Estimates, from a fitted model

ML-estimated highest optical phonon frequency [cm⁻¹]
trigonal O16P2Pb3Pd5 (space group P-3m1, #164) is 1000
rhombohedral Sb2.65P1.35 (space group R-3m, #166) is 264
CdO7Se2 is 940
CsFe4O8Sr is 830
Cu3O8Si2 is 981
orthorhombic O2Tl2 (space group Immm, #71) is 445
monoclinic CrMnO6Sr2 (space group P2_1/c, #14) is 749
Cu2H6Ni3O8 is 2845